Estimated by a model fitted to DFT

c-Si, B_Si-Ga_Si pair | estimated HSE06 | binding energy associated with B_Si(-1) + Ga_Si(-1) + 2 h⁺ → B_Si–Ga_Si(0) 0.2 eV
wurtzite GaN, complex of a P atom occupying a N site and a Ta_Ga substitution | surrogate HSE06 | fixed-charge binding energy (q = +1) 0.18 eV
monoclinic HfO2, Ti on Hf's site next to W on Hf's site | ML-estimated HSE06 | complex binding energy, Ti_Hf(-1) + W_Hf(-1) → Ti_Hf–W_Hf(-2) -0.13 eV
β-Ga2O3, yttrium atom occupying a gallium site beside arsenic replacing an oxygen atom | estimated HSE06 | binding energy of the +5 complex 0.12 eV
alpha-quartz SiO2 [P3221], Zn on Si's site next to interstitial Li | estimated HSE06 | binding energy (positive if they attract) (Zn_Si(-1) + Li_i(+1) → Zn_Si–Li_i(0)) 1.72 eV
α-Al2O3, chlorine atom occupying an oxygen site next to niobium on the aluminum site | surrogate HSE06 | binding energy (positive if they attract) (Cl_O(-1) + Nb_Al(-1) → Cl_O–Nb_Al(-2)) 1.81 eV
4H-SiC, Zn on C's site next to interstitial Na | surrogate HSE06 | reaction energy gain for Zn_C(-2) + Na_i(+1) → Zn_C–Na_i(-1) 1.44 eV
monoclinic ZrO2, complex of Ba replacing a Zr atom and a N atom at an interstitial site | estimated HSE06 | reaction energy gain for Ba_Zr(0) + N_i(+3) → Ba_Zr–N_i(+3) 1.07 eV
Hf0.5Zr0.5O2 in hafnia's polar orthorhombic form, with Hf and Zr in alternate (001) planes, As on O's site next to interstitial H | surrogate HSE06 | neutral complex dissociation energy 3.51 eV